Rough figures, taken from calculations and perturbed at random

m-HfO2, Sr_Hf–La_Hf center / approximate hybrid DFT (HSE06) (remark: the host may rearrange around La_Hf–Sr_Hf(0); the host may rearrange around Sr_Hf(0)) / binding energy (positive if they attract) (La_Hf(0) + Sr_Hf(0) → La_Hf–Sr_Hf(0)) 0.85 eV